Approximate values from a learned model for real and hypothetical materials

According to ML-r2SCAN+D4, Ag4Ta7(ZnF6)F42 (P1) has a formation energy of -2.87 eV per atom.
According to ML-r2SCAN+U, barium fluoride (Pbcn, No. 60) (calculated at 300 K) has an isotopically pure lattice thermal conductivity of 2.64 W/(m K).
At the ML-DFT-r2SCAN level, the (22-3) surface of calcium titanium nitride (Ca3Ti4N4) (C2, No. 5) shows an adsorption energy of O by r2SCAN of -3.60 eV.
At the ML-r2SCAN+rVV10 with HSE06 band edges level, 1L α-In2Se3 (tetrahedral In down) in contact with Rh(110) (remark: this method failed a lab check) shows an electron barrier of 0.28 eV.